Be5SeS4 (space group #119), aluminum substituting for beryllium (Al_Be) by ML-r2SCAN with HSE06 band edges (remark: further charges may be stable) => transition level above valence band (+1/0) 3.50 eV
MgCd2O3 (space group #166), chlorine substituting for oxygen (Cl_O) by ML-r2SCAN with HSE06 band edges (remark: further charges may be stable) => transition level above valence band (+1/0) 1.95 eV
V3SBr7 (space group #156), vacant sulfur site (Va_S) by ML-r2SCAN+rVV10 with HSE06 band edges (remark: further charges may be stable) => transition level above valence band (+1/0) 1.02 eV
Cs2ZrTi3O9 (space group P63/m), Cs on Ti's site by ML-r2SCAN with HSE06 band edges (remark: further charges may be stable) => transition level above valence band (+1/0) 1.49 eV
Sc2SnS5 (space group #55), nitrogen substituting for tin (N_Sn) by ML-r2SCAN with HSE06 band edges (remark: further charges may be stable) => transition level above valence band (+1/0) 0.54 eV
K2TeI6 (space group P21/c), interstitial H by ML-DD-RSH-CAM (remark: further charges may be stable) => transition level above valence band (+1/0) 1.54 eV
Cd8Te7S (space group #111), sulfur-on-tellurium antisite (S_Te) by ML-DFT-HSE06 (remark: further charges may be stable) => transition level above valence band (+1/0) 0.01 eV
Hf7Ti2C7O32 (space group #2), niobium substituting for hafnium (Nb_Hf) by ML-DD-RSH-CAM (remark: further charges may be stable) => transition level above valence band (+1/0) 4.28 eV